## copper germanide (Cu2Ge) in #62
ML-r2SCAN+rVV10 results
formation energy: 0.1 eV/atom

## Y24Si7C in #6
ML-DFT (r2SCAN) results
formation energy: -0.4 eV/atom

## sodium holmium iridium germanide (Na2Ho3Ir4Ge10) in #6
ML-DFT (r2SCAN) results
formation energy: -0.6 eV/atom

## La4Cr3MoN12 in C2221
ML-DFT (r2SCAN) results
formation energy: -1.0 eV/atom

## Ca5GeO4 in P21/c
ML-DFT (r2SCAN) results
formation energy: -2.6 eV/atom

## Sr-Ir compound Sr3Ir in #123
ML-DFT (r2SCAN) results
formation energy: -0.1 eV/atom

## barium palladium hydride (Ba2PdH6) in #97
ML-DFT (r2SCAN) results
formation energy: -0.5 eV/atom

## Ag2CaSiSe3S in #1
ML-DFT (r2SCAN) results
formation energy: -0.9 eV/atom

## Pt2ZnGe in I4/mmm
ML-DFT (r2SCAN) results
formation energy: -0.4 eV/atom

## MgCr4O8 in Pmm2
ML-r2SCAN+U+rVV10 results
formation energy: -2.2 eV/atom

## francium lithium cobalt fluoride (Fr2LiCoF6) in #12
ML-r2SCAN+U results
formation energy: -2.7 eV/atom

## Ca4Zn2GePt11Au in #2
ML-DFT (r2SCAN) results
formation energy: -0.8 eV/atom